# Neural-network predictions for possibly hypothetical materials (not calculations)

Compound  Symmetry  Theory  Hole density of states mass [m_e]
Ba2As2O4(TeO3)3  P2_1/c  ML-r2SCAN  7.3
InFe3HgCl14  P-31c  ML-r2SCAN+U+rVV10  7.5
LaMnVO6  P312  ML-r2SCAN+U  3.82
Fr2Li3CeCoBr6Cl4  P-1  ML-r2SCAN+U  15.9
Pt3Ge2S8  P-3m1  ML-r2SCAN+rVV10  3.05
C18H24Br2O10S2  P-1  ML-r2SCAN+rVV10  7.6
RbLiBaBr4  P2_1/m  ML-r2SCAN+rVV10  3.30
La2BaVO6  P21/c  ML-r2SCAN+U  8.3
Rb3SrLi4Sn3As7  P-1  ML-r2SCAN+rVV10  1.42
MgCrSiO5  C2/c  ML-r2SCAN+U  4.0
Sr2YGaO6  C2/m  ML-r2SCAN  5.3
Cs2CeAg2Ge3Se11  P-1  ML-r2SCAN+rVV10  4.0
Rb2Ge2Te5  C2/c  ML-r2SCAN+rVV10  1.90
LiLa(CO3)2  Pm  ML-r2SCAN  3.51
Pr2SrZrO6  P2_1/c  ML-r2SCAN+U  5.2
Rb4PuMn4Cl15  Cmm2  ML-r2SCAN+U  13.7
LiCuIn2Te4  P222_1  ML-r2SCAN+rVV10  1.24
Na2SnBr6  Fm-3m  ML-r2SCAN+rVV10  6.6
Gd(SeH)Se  P2_1/m  ML-r2SCAN  1.02
B4CF8  P-43m  ML-r2SCAN  32.4
Ba3GeSe4  Pmn2_1  ML-r2SCAN+rVV10  3.27
GeTeS4  P-1  ML-r2SCAN+rVV10  2.46
LaReO4(CO3)  P2_1  ML-r2SCAN+rVV10  12.4
LiNO2·H2O  P2_1/c  ML-r2SCAN+rVV10  13.1
BaCuScSeO2  Cmcm  ML-r2SCAN  1.65
SrGeSe2  Pmc2_1  ML-r2SCAN  1.31
Y2TlB7H4Cl24  Fm-3c  ML-r2SCAN  10.7
Rb3Pb2Br5Cl2  I4/mmm  ML-r2SCAN+rVV10  0.75
C12H10Cl2Ag2O2  P-1  ML-r2SCAN+rVV10  5.9
CePbO3Br  C2/m  ML-r2SCAN+U  10.7
Li4CuNBr2  Immm  ML-r2SCAN  5.4
KNa2BS3  Pmmn  ML-r2SCAN+rVV10  2.28